Output of a DFT surrogate for possibly hypothetical materials

When migration of the Te vacancy in HgCd$_{4}$Te$_{5}$ (space group I$\bar{4}$, #82) (ion charge: -2, path: the easiest) is calculated with ML-HSE06 on a learned potential's paths, the migration barrier is 1.19 eV. We ran ML-r2SCAN+rVV10 on amorphous Sn9Ti5As4Te82 (remark: a learned potential made the glass) and found that its Young's modulus is 21.4 GPa. When the interface between crystalline Nb$_{3}$VN$_{4}$ and ZrO$_{2}$, interfacial oxygen 7 nm⁻² is calculated with ML-r2SCAN meta-GGA (remark: a learned potential made the glass), the unrelaxed work of separation is 4.10 J/m². We ran ML-r2SCAN+rVV10 with HSE06 band edges on ML ZrSe$_{3}$ on a Nb(100) electrode (remark: this method failed a lab check) and found that its electron barrier is 0.15 eV.